Estimates, from a fitted model

For each compound: ML-estimated a lattice parameter [ångströms]; ML-estimated atomic volume [Å³]; ML-estimated θ_D [K]
Na3PrNb2O8 (sodium praseodymium niobium oxide) (space group P-3m1): 6.98, 14.57, 383
Hg3PSe4Cl (space group P6_3mc): 8.40, 26.4, 142
LaCuAsO (space group P4/nmm): 3.978, 17.62, 308
Na8Zn14.25Cu3.75Sb28 (space group Pm-3n): 8.91, 26.4, 210
Zr-Cu-Sn compound Zr2Cu2Sn (space group P4/mbm): 6.88, 17.89, 332
Y2Cr0.34Ga0.66SbO7 (space group Fd-3m): 10.34, 11.98, 553
K2PdBr1.55Cl2.45 (space group P4/mmm): 6.73, 30.7, 169
Rh5Mo21B23 (rhodium molybdenum boride) (space group P6_3/m): 6.48, 10.47, 617
ZnC2O2 (space group I-42d): 7.83, 13.04, 360
BGeC2 (space group F-43m): 4.422, 11.16, 655
Ce-Zn-Ni compound CeZn3Ni2 (space group P6/mmm): 5.419, 16.00, 309
Ir3As2S2 (space group R-3m): 7.41, 16.48, 281
GdAgS (gadolinium silver sulfide) (space group P6_3mc): 4.458, 21.4, 241
Ca3LuB3O9 (space group P6_3cm): 9.66, 11.92, 497
Pr0.45Sm0.55HO (space group F-43m): 5.794, 13.81, 374
Cd0.1Mg0.9GaAu2 (space group P63/mmc): 5.073, 17.81, 226
SrTi13 (space group Fm-3c): 10.50, 18.99, 359
Fe0.74V1.26O3 (iron vanadium oxide) (space group R-3c): 6.92, 10.57, 492
CaBa(TiO3)2 (space group R-3): 4.741, 12.22, 492
Pb2Sc0.7Nb1.3O6 (lead scandium niobium oxide) (space group R3m): 5.061, 13.72, 325
Ca2MnMoO6 (calcium manganese molybdenum oxide) (space group Fm-3m): 7.56, 11.93, 496
Sr3NF3 (space group Pm-3m): 4.668, 18.83, 372
SrMnAl4Se8 (strontium manganese aluminum selenide) (space group P-4): 8.29, 25.4, 240
Lu-Zn-Ni compound Lu2Zn2Ni5 (space group R-3m): 6.152, 14.52, 306